Rough figures, taken from calculations and perturbed at random

[approximate HSE06] monoclinic HfO2, Cu in an interstitial position paired with a substitutional C impurity at the O site (remark: the host may rearrange around C_O–Cu_i(+4); a level of C_O–Cu_i may be missing): association energy (> 0 is attractive) for (C_O-Cu_i)^{+4} from C_O^{+3} + Cu_i^{+1} = -0.01 eV
[approximate HSE06] 3C-SiC, substitutional O impurity at the C site paired with a substitutional B impurity at the Si site: association energy (> 0 is attractive) for (B_Si-O_C)^{+1} from B_Si^{-1} + O_C^{+2} = 2.7 eV
[approximate HSE06] α-Al2O3 (R-3c), Zn on Al's site next to a vacancy of Al (remark: Zn_Al–v_Al can rearrange into a lower defect; v_Al can rearrange into a lower defect): association energy (> 0 is attractive) for (Zn_Al-V_Al)^{-2} from Zn_Al^{-1} + V_Al^{-1} = -0.05 eV
[approximate HSE06] GaN, Ga vacancy paired with a substitutional B impurity at the Ga site (remark: B_Ga–v_Ga can rearrange into a lower defect): association energy (> 0 is attractive) for (B_Ga-V_Ga)^{+1} from B_Ga^{0} + V_Ga^{+1} = 0.85 eV